Output of a DFT surrogate for real and hypothetical materials:

Fe3Pd3Li2 (space group Pmmm) | ML-r2SCAN | current spin polarization 59 %
Li4Ga3Si3O12Br (space group P-43n) | ML-r2SCAN | F_vib(600 K) -17 meV/atom
triclinic Cu(OH)F (space group P-1, No. 2) | ML-r²SCAN+rVV10 | μ_0M_s 0.01 T
hexagonal BeTi3N4 (space group P63/mmc, No. 194) | ML-r2SCAN | calculated density 4.8 g/cm^3